Surrogate-model predictions

- wurtzite AlN, Zr–Mn defect pair (Zr_Al–Mn_i): ML-predicted HSE06 (remark: shallow levels aren't counted) transition level ε(3+/2+) measured from the VBM 1.33 eV
- α-quartz O2Si in P3221, Mg–Zn defect pair (Mg_Si–Zn_Si): ML-predicted HSE06 binding energy E_b ((Mg_Si–Zn_Si)^2- from Mg_Si^- + Zn_Si^-, positive means attraction) 0.9 eV
- B4 OZn, Zn–vacancy defect pair (Zn_O–V_O): estimated HSE06 binding energy E_b ((Zn_O–V_O)^0 from Zn_O^0 + V_O^0, positive means attraction) 0.89 eV
- ordered Hf0.5Zr0.5O2 in Pc, vacancy–Li defect pair (V_Zr–Li_i), an ordered alloy: ML-predicted HSE06 (remark: shallow levels aren't counted) transition level ε(+/0) measured down from the CBM 4.25 eV
- hexagonal BN, Ge–Ti defect pair (Ge_B–Ti_B): estimated HSE06 binding energy E_b (neutral defects, positive means attraction) 1.28 eV
- cubic O3Y2 in Ia-3, Nb–Se defect pair (Nb_Y–Se_O): estimated HSE06 (remark: shallow levels aren't counted) transition level ε(2+/+) measured from the VBM 3.46 eV
- wurtzite GaN in P63mc, Y–vacancy defect pair (Y_Ga–V_Ga): surrogate HSE06 binding energy E_b ((Y_Ga–V_Ga)^2- from Y_Ga^0 + V_Ga^2-, positive means attraction) 0.55 eV
- β-N4Si3 in P63/m, Mg–Mn defect pair (Mg_Si–Mn_i): surrogate HSE06 binding energy E_b (neutral defects, positive means attraction) 6.04 eV
- zinc-blende InP, P-vacancy-assisted migration of P-site Cl, q = -1: surrogate r2SCAN migration barrier 2.21 eV
- ferroelectric orthorhombic HfO2, Fe–vacancy defect pair (Fe_Hf–V_Hf): ML-estimated HSE06 binding energy E_b ((Fe_Hf–V_Hf)^+ from Fe_Hf^+ + V_Hf^0, positive means attraction) 0.48 eV
- ordered zinc-blende In0.5Ga0.5As, Ti interstitial migration, q = +1: ML-r2SCAN migration barrier 0.94 eV
- C in Fd-3m, Si–Sn defect pair (Si_C–Sn_C): ML-HSE06 binding energy E_b ((Si_C–Sn_C)^+ from Si_C^0 + Sn_C^0 + h⁺, positive means attraction) -2 eV
- molybdenite (MoS2) in P63/mmc, As–Be defect pair (As_S–Be_Mo): estimated HSE06 (remark: shallow levels aren't counted) transition level ε(-/2-) measured from the VBM 1.05 eV
- zinc-blende AsGa, Mo–K defect pair (Mo_Ga–K_i): ML-HSE06 (remark: shallow levels aren't counted) transition level ε(2+/+) measured from the VBM 0.44 eV
- beta-Ga2O3 in C2/m, Ta on Ga's site next to a vacancy of Ga: ML-HSE06 (remark: shallow levels aren't counted) transition level ε(+/0) measured from the VBM 1.34 eV
- zinc-blende AsB, Lu–F defect pair (Lu_B–F_i): ML-predicted HSE06 (remark: shallow levels aren't counted) transition level ε(+/-) measured from the VBM 0.46 eV
- zircon-type HfO4Si, Cd–S defect pair (Cd_Si–S_O): ML-estimated HSE06 (remark: shallow levels aren't counted) transition level ε(0/2-) measured from the VBM 2.93 eV
- monoclinic O2Zr in P21/c, Ni–Co defect pair (Ni_Zr–Co_i): ML-HSE06 binding energy E_b ((Ni_Zr–Co_i)^- from Ni_Zr^2- + Co_i^+, positive means attraction) 1.13 eV
- 4H-CSi, S–Ti defect pair (S_Si–Ti_C): ML-predicted HSE06 (remark: shallow levels aren't counted) transition level ε(2+/+) measured from the VBM 1.77 eV
- alpha-Al2O3 in R-3c, I–O defect pair (I_O–O_i): ML-estimated HSE06 (remark: shallow levels aren't counted) transition level ε(3+/2+) measured from the VBM 0.8 eV
- fluorite-type CoSi2, Si-vacancy-assisted migration of Si-site C: ML-predicted r2SCAN migration barrier 1.86 eV
- ceria (CeO2), Li–Be defect pair (Li_Ce–Be_i): ML-predicted HSE06 (remark: shallow levels aren't counted) transition level ε(0/-) measured from the VBM 1.19 eV
- hexagonal La2O3, Cl interstitial migration, q = +3: estimated r2SCAN migration barrier 1.64 eV
- GaInO4Zn in P2/m, In–Ti defect pair (In_O–Ti_Zn), an ordered alloy: ML-estimated HSE06 binding energy E_b (neutral defects, positive means attraction) 2.07 eV